# Output of a DFT surrogate for known or invented materials

Within ML-r2SCAN+rVV10, Ia-3 Gd2O3(110) on Pm-3m BaSnO3(110) (remark: this method failed a lab check) is found to have an ideal work of separation of 1.56 J/m2.
Within ML-r2SCAN meta-GGA, Mg4PoSe3 [P-6m2, No. 187] is found to have an enthalpy of formation of -1.22 eV per atom.
YAu/N-terminated diamond(110) was studied in ML-r2SCAN meta-GGA, where its interfacial energy γ equals 4.31 J/m2.
Within ML-r2SCAN with hybrid band edges, a film of Si0.8Zr0.2O1.45N0.36 on 4H-SiC (remark: a learned potential made the glass; this method failed a lab check) is found to have an electron barrier from 4H-SiC into Si0.8Zr0.2O1.45N0.36 of 1.88 eV.
amorphous tungsten-iridium-platinum (61 at.% W, 36 at.% Ir and 3 at.% Pt) was studied in ML-r2SCAN meta-GGA (remark: a learned potential made the glass), where its density equals 16.60 g/cm³.
Within ML-DD-RSH-CAM, the point defect Ba_{i} in Ba3NH3 [P2_1/m, No. 11] (remark: further charges may be stable) is found to have a (+/0) donor level above the valence band of 2.48 eV.
Within ML-r2SCAN, quasi-harmonic to first order, lanthanum(III) tungstate [P-1, No. 2] is found to have a direction-averaged linear expansion coefficient α_L(300 K) computed with the r2SCAN functional of 6.7 ppm/K.
A (11-20) slab of GdLuO3 [P6_3cm, No. 185] was studied in ML-r2SCAN meta-GGA, where its ionization energy equals 5.24 eV.
OsMgI5Br [Ima2, No. 46] was studied in ML-HSE06 hybrid DFT, where its estimated electronic band gap equals 1.04 eV.
the InGaP (In fraction 0.5)/Ga interface, coherently strained to (001)-oriented GaAs was studied in ML-HSE06 + spin-orbit coupling (remark: this method failed a lab check), where its electron barrier from In0.5Ga0.5P into Ga equals -0.17 eV.
A (103) slab of Ti16CdSr7Ba8O48 [I4mm, No. 107] (from the bulk band edges) was studied in ML-r2SCAN meta-GGA, where its ionization energy equals 5.80 eV.
Within ML-DD-RSH-CAM, the point defect In_{Cd} in CdCuAgGeSe4 [I-4, No. 82] (remark: further charges may be stable) is found to have a (+/0) donor level above the valence band of 1.12 eV.
Hg2MgTe3 [Cc, No. 9] was studied in ML-r2SCAN+rVV10, where its hole mass equals 0.63 mₑ.
amorphous germanium-tellurium-selenium (10 at.% Ge, 85 at.% Te and 5 at.% Se) was studied in ML-r2SCAN+rVV10 (remark: a learned potential made the glass), where its formation energy equals 0.10 eV per atom.
Within ML-r2SCAN meta-GGA, a (10-11) slab of Re3TaZr2 [R-3m, No. 166] is found to have a WF of 3.08 eV.
Within ML-DFT (PBEsol), NaRh2S2 [I4mm] is found to have an estimated electronic band gap of 0.00 eV.